Crystal & Symmetry & Theory & Electron effective mass in the ab plane [mₑ] \\
\hline
RbLaTeS & R3m & ML-r²SCAN+rVV10 & 0.63 \\
tetragonal FrReF8 & P4/nmm, No. 129 & ML-r2SCAN & 18.3 \\